A fitted model's guesses (not calculations)

| compound | space group | system | theory | remark | result |
|---|---|---|---|---|---|
| Mn2 S4 Sr1 | Fdd2, #43 | interstitial manganese (Mn_i) diffusion, ion charge: 1, path: the easiest | ML-HSE06 on a learned potential's paths | - | E_mig 0.84 eV |
| ordered SrSe0.2S0.8 | C2/m, #12 | - | ML-r²SCAN+rVV10 | - | average electron effective mass 0.42 m₀ |
| amorphous Ho0.7Si0.3O1.65 on monolayer WSe2 | - | - | ML-r²SCAN with hybrid band edges | a learned potential made the glass; this method failed a lab check; 4f levels left out | conduction band discontinuity ΔE_c (positive if higher in the insulator) 2.43 eV |
| Ag1 K1 Se3 Ti1 | Cmcm, #63 | - | ML-r²SCAN+rVV10 | - | ΔE_f -1.07 eV atom⁻¹ |
| Lu2 O5 Zr1 | Pnma, #62 | calculated at 300 K | ML-r²SCAN | - | isotope-pure lattice thermal conductivity (LTC) 5.0 W/m-K |
| La4Pb2C | I4/mmm | - | ML-r²SCAN | - | ΔE_f -0.69 eV atom⁻¹ |
| tetragonal BaTe3(100) with an orthorhombic GeF2(011) overlayer | - | - | ML-r²SCAN+rVV10 with HSE06 band edges | - | valence band discontinuity ΔE_v (positive if higher in the film) -1.67 eV |
| ZrTa2TiB8 | P-3m1 | (10-10) surface | an ML model of the study of adsorption in HSE06 (starting from r²SCAN's structures) | - | energy of adsorption of CO from the Heyd–Scuseria–Ernzerhof (HSE06) functional -1.99 eV |